Values estimated by a neural network for known or invented materials

## Co7Ni8Zr29 (I-4m2)
ML-r2SCAN, quasi-harmonic to first order results
r2SCAN-calculated average linear thermal expansivity at room temperature: 8 10⁻⁶/K

## Cd0.125Zn0.875O/In0.125Ga0.875N on GaN(0001)
ML-HSE06 with spin–orbit coupling results
remark: this method failed a lab check
VBO (Cd0.125Zn0.875O relative to In0.125Ga0.875N): 0.0 eV

## a-Te-Ge-S (16 at.% Ge and 10 at.% S, balance Te)
ML-r2SCAN+rVV10 results
remark: a learned potential made the glass
Young modulus: 19 GPa

## BiCsMgSe3 (P-42m)
ML-DFT (r2SCAN) results
shear modulus G: 12 GPa

## strontium molybdate (SrMoO4) (P21/c), F substituting for O (F_O)
ML-hybrid DFT (HSE06) results
remark: further charges may be stable
(1+/0) CTL above the VBM: 4.2 eV

## V impurity in Pt at T = 500 K
ML-DFT (r2SCAN) results
grain boundary segregation free energy: 0.0 eV

## NiO8ThV2 (P21)
ML-r2SCAN+U results
shear modulus G: 46 GPa

## Ba8PtAu2 (C2/m)
ML-DFT (r2SCAN) results
B_0: 13 GPa

## Au2Sc3Zn (P-3m1)
ML-DFT (r2SCAN) results
predicted energy gap: 0.0 eV

## PtTe2 monolayer in contact with ZrSiTe
ML-r2SCAN+rVV10 results
unrelaxed W_sep: 0.3 J/m²

## film of MoNi4 on Si(001), with interfacial Se
ML-r2SCAN with HSE06 band edges results
remark: this method failed a lab check
n-type barrier height: 0.4 eV

## CoSi3 (I4122)
ML-DFT (r2SCAN) results
E_form: -0.1 eV per atom